Estimates, from a fitted model

For each compound: ML-estimated band gap [electron volts]; ML-estimated total thermal conductivity [W m⁻¹ K⁻¹]; ML-estimated elastic modulus [GPa]; ML-estimated atomic volume [Å³ per atom]
Na8N2Se: 1.5 2.03 42.3 20.9
BiNd$_3$O$_7$: 2.7 1.62 173 14.79
Cu$_2$HgSn$_{0.75}$Ge$_{0.25}$Se$_4$: 0.62 1.30 56 23.9
RbCr5Se8: 0.74 1.65 75 21.3
FeGa$_{2.7}$Al$_{0.3}$: 0.39 6.0 174 15.80
CdNa$_6$Se$_4$: 2.5 1.84 34.6 26.0
Cd$_{0.06}$Mg$_{0.94}$Se: 4.1 2.68 86 21.1
Ga$_{0.21}$Zn$_{0.9}$Sb$_{0.1}$Te$_{0.79}$: 1.7 2.80 61 27.3
CeS$_7$Sb$_2$Tl$_2$: 1.5 0.57 36.3 26.3
K3Co2BiO6: 1.4 1.97 62 16.36
ZnO$_{0.97}$F$_{0.03}$: 3.3 24.5 112 12.12
PbSi$_{0.54}$Ba$_{1.46}$Te$_4$: 0.8 0.382 31.2 36.6
GaI$_4$NaO$_{12}$: 4.2 1.09 48.3 14.88
Ag$_2$CdGeSe$_4$: 1.4 0.55 39.8 25.8
ZnPtTeS6 (P-31c): 1.3 3.05 65 20.9
K$_5$O$_{18}$SrTaZn$_{12}$: 3.3 2.26 86 14.33
Cd$_2$Hg$_2$MnTe$_5$: 0.9 0.66 36.2 32.1
AlBaGaSe4: 3.3 1.17 47.4 28.5
FeGd$_2$MnO$_6$: 1.2 2.74 181 11.63
Pb$_{0.95}$Sr$_{0.05}$TiS$_3$: 1.0 0.76 53 21.9
Sr$_2$Ni$_{0.45}$Zn$_{0.55}$TeO$_6$: 3.8 1.95 129 12.57
Bi$_{13}$S$_{15.64}$Se$_{1.36}$Br$_3$: 1.1 0.56 44.9 25.8
Ag$_3$CeRb$_2$Se$_4$: 1.4 0.59 38.9 27.6
Pb$_{0.9}$Ba$_{0.1}$S: 0.9 0.83 66 26.8
AgO$_{10}$PV$_2$: 1.6 2.75 51 14.36
AgBr$_{0.92}$Cl$_{0.08}$: 2.6 0.61 23.0 24.2
BaBrI$_{0.94}$Cl$_{0.06}$: 5.5 0.67 30.4 36.9
BCl$_2$CsO$_3$Zn$_2$: 6.3 1.96 34.0 22.4
Bi$_3$NbO$_4$S$_3$: 1.4 1.06 90 17.66
LiSNO2: 4.8 2.51 32.2 13.20
cobalt phosphoselenide: 0.43 15.6 263 14.77
LiCdAs: 0.60 4.37 81 20.2